We used a machine-learned model to estimate what the named method would give for every value below; these are not calculations or measurements. Some random noise has been added.

With ML-estimated r2SCAN, the interface segregation energy (lowest-energy interface site minus semiconductor bulk site) for the Ti interstitial at the junction of PdSn₃ and Si(001) (remark: an idealized interface) is -1.6 eV.
In this work, the segregation energy (best interface site versus semiconductor bulk, negative values favour pile-up) for a single Ga atom replacing Si where EuSi₂ meets Si(001) (remark: an idealized interface) at the ML-estimated r2SCAN level is about -1.38 eV.
The short answer is that the ML-estimated r2SCAN minimum segregation energy (interface minus semiconductor interior, at the most favourable site) for an extra S atom between lattice sites at the interface between Ca₅Ge₃ and SiGe(110) (remark: an idealized interface) is -3.5 eV.
The interfacial segregation energy (energy at the preferred interface site, taking the semiconductor interior as zero) obtained with ML-estimated r2SCAN for the Mo interstitial where Ni₂Ga₃ meets Si(110) (remark: an idealized interface) is about -1.87 eV.
We report the ML-estimated r2SCAN segregation energy (minimum dopant energy over interface sites minus its energy within the semiconductor) for the FeGe (FeSi type)/Ge(110) interface with substitutional Bi (remark: an idealized interface) as -0.9 eV.
With the ML-estimated r2SCAN functional, the minimum segregation energy (interface minus semiconductor interior, at the most favourable site) for an interstitial Zr atom at the junction of amorphous Tb₂O₃ and Si(001) (remark: an idealized interface; a learned potential made the glass) works out to -3.1 eV.
In ML-estimated r2SCAN, the segregation energy per atom (most stable interface position minus a position inside the semiconductor) associated with a single Ru interstitial at the interface of ScGe (CrB type) on Si(001) (remark: an idealized interface) is -2.2 eV.
In the case of one Fe atom in an interstitial position sitting between the HfGe film and the Si(111) surface (remark: an idealized interface), the best-site segregation energy (interface minus semiconductor interior) from ML-estimated r2SCAN is about -2.4 eV.
ML-estimated r2SCAN predicts the dopant segregation energy (best interface site relative to the semiconductor interior, negative if the interface is preferred) for a single Ga atom replacing Ge located at the Ge(110)/Pt (fcc) boundary (remark: an idealized interface) to be -0.86 eV.
Based on ML-estimated r2SCAN, the segregation energy (dopant energy at the best interface site minus that inside the semiconductor) for substitutional In on the Si site at the interface that Si(110) forms with ZrC (remark: an idealized interface) is estimated at -1.5 eV.
Estimated dopant segregation energy (positive if the dopant prefers the semiconductor interior to every interface site) for the Mn interstitial at the La₅Si₃ (relaxed from COD 1531377)/SiGe(001) interface (remark: an idealized interface) (ML-estimated r2SCAN): -2.3 eV.
The ML-estimated r2SCAN value of the solute segregation energy (energy with the dopant at its preferred interface site less that with it in the semiconductor) for substitutional Bi on the Si site in the interfacial region of Gd₃Si₅ (AlB2 type with ordered vacancies)/Si(110) (remark: an idealized interface) is -1.7 eV.
Question: For the VGe₂/SiGe(110) heterointerface hosting an extra Cl atom between lattice sites (remark: an idealized interface), what is the interface segregation energy in ML-estimated r2SCAN? Answer: -2.3 eV.
